Cs2Hf3Bi3As4 (space group #2); ML-r2SCAN+rVV10; spectral extent of optical hyperbolicity: 0.144 eV
Co5Nb4Al (space group #123); ML-DFT-r2SCAN; spectral extent of optical hyperbolicity: 0.000 eV
Ca6Te5Al (space group #65); ML-DFT-r2SCAN; spectral extent of optical hyperbolicity: 0.002 eV
Ti2Nb5Mo4 (space group #12); ML-DFT-r2SCAN; spectral extent of optical hyperbolicity: 0.000 eV
LaCu3Sb2 (space group #65); ML-DFT-r2SCAN; spectral extent of optical hyperbolicity: 0.000 eV
V3Mn (space group Immm); ML-DFT-r2SCAN; spectral extent of optical hyperbolicity: 0.000 eV
IrAlTe4 (space group #12); ML-r2SCAN+rVV10; spectral extent of optical hyperbolicity: 0.000 eV
EuGa2 (space group #74); ML-DFT-r2SCAN; spectral extent of optical hyperbolicity: 0.000 eV